Surrogate-model predictions for known or invented materials (not simulated directly):

Calculations on Al0.875Ga0.125As/Al0.75Ga0.25As0.375Sb0.625 on InAs(001) with ML-HSE06+SOC (remark: this method failed a lab check) yield a conduction band offset ΔE_c (positive if lower in Al0.875Ga0.125As) of 0.44 eV.
With ML-DFT (r2SCAN), we obtain for MgBe3Zn4CdTe5S4 [P21/c] (T = 300 K) a lattice thermal conductivity κ_l in the absence of isotopic disorder of 5.5 W/mK.